Estimates for ideal, clean interfaces

{"formula": "Pm-3n Nb3Te(110) on Pm-3m YMg(110)", "xc": "ML-predicted r2SCAN+rVV10", "work of separation [J/m²]": 2.95}
{"formula": "cubic HfC(100)/cubic ScPtSb(110) stack", "xc": "ML-predicted r2SCAN+rVV10", "remark": "this method failed a lab check: work of separation", "work of separation [J/m²]": 1.55}